A fitted model's guesses for known or invented materials.

At the ML-r2SCAN level, Cu2Pd6S(311) (Fm-3m) shows a surface energy of 1.32 J/m².
According to ML-r2SCAN, AlGaHgGeAs4(010) (P-1) has a surface energy of 0.54 J/m².
According to ML-r2SCAN, Pt5Pd(001) (C2/m) has a surface energy of 1.83 J/m².
At the ML-r2SCAN level, CuLaP(10-10) (P63/mmc) shows a surface energy of 1.27 J/m².
At the ML-r2SCAN level, the (010) face of AlPS4 (aluminium thiophosphate) (P222) shows a surface energy of 0.06 J/m².
According to ML-r2SCAN, GaZn2Fe5(001) (I4/mmm) has a surface energy of 1.85 J/m².
According to ML-r2SCAN, ZnAl5ScGeN8(010) (Pnma) has a surface energy of 1.94 J/m².
At the ML-PBEsol level, the (104) surface of LuMnCoGe2 (P4/nmm) shows a surface energy of 1.65 J/m².
According to ML-r2SCAN+rVV10, the (11-3) surface of LiCdZnTe3 (C2/m) has a surface energy of 0.31 J/m².
At the ML-r2SCAN+rVV10 level, the (310) surface of HZr2S4 (Fd-3m) shows a surface energy of 0.52 J/m².
According to ML-r2SCAN, Rh5FeCa2B2(110) (P4/mbm) has a surface energy of 1.77 J/m².
According to ML-r2SCAN, the (210) surface of LaCrO3 (Pnma) has a surface energy of 1.54 J/m².
At the ML-r2SCAN level, RhNO4(110) (C2/m) shows a surface energy of 0.32 J/m².
According to ML-r2SCAN, Cu2Zr8SiP(10-10) (P-6) has a surface energy of 1.82 J/m².
According to ML-r2SCAN, ordered Hf0.375Zr0.625N(01-12) (R-3m) has a surface energy of 1.67 J/m².
At the ML-r2SCAN level, Ga15Ti2Y2(0001) (R-3m) shows a surface energy of 0.84 J/m².